# Learned estimates of DFT results for materials that may not exist

We ran ML-r2SCAN with HSE06's shift on amorphous In10Ge90 (remark: a learned potential made the glass; this method failed a lab check) and found that its estimated Tauc gap is 0.34 eV.